- interface between Ti3AlC2 and c-BN(001): ML-r²SCAN interfacial energy σ 0.35 J/m^2